Approximate values from a learned model

Compound & Space group & System & Theory & Formation energy [eV] \\
\hline
Sr3Rh2O7 & Ccce & neutral O vacancy, O-rich & ML-DFT-r2SCAN & 2.6 \\